Estimates for ideal, clean interfaces

surrogate r2SCAN+rVV10 run on Fm-3m LuS(100) on Fm-3m ErSb(100) finished: work of separation per unit area = 1.08 J m⁻²
surrogate r2SCAN+rVV10 run on cubic Nb(110) deposited on tetragonal CuBSe₂(110) (remark: this method failed a lab check: work of separation) finished: work of separation per unit area = 2.43 J m⁻²